A fitted model's guesses for real and hypothetical materials

| crystal | symmetry | functional | cohesive energy Ec including the spin-orbit interaction [eV per atom] |
|---|---|---|---|
| Ni-Au compound NiAu5 | Cmmm, No. 65 | ML-r2SCAN+rVV10 | 3.9 |
| Sr2Ir3O8 | C2/m | ML-DFT (r2SCAN) | 5.1 |
| Ni-Ga-Sn compound NiGaSn2 | P-3m1, No. 164 | ML-DFT (r2SCAN) | 3.5 |
| Sr2LaSc3MnIn2Pt11 | P-1, No. 2 | ML-DFT (r2SCAN) | 5.2 |
| lithium magnesium cadmium telluride Li8MgCd3Te8 | P-1, No. 2 | ML-r2SCAN+rVV10 | 2.7 |
| Sr2EuSbO6 | P-1, No. 2 | ML-DFT (r2SCAN) | 5.3 |
| Y2BeBr8 | C2/m | ML-r2SCAN+rVV10 | 3.9 |
| LaV2Cu2Pb5S2O8 | I4/mmm | ML-r2SCAN+rVV10 | 4.7 |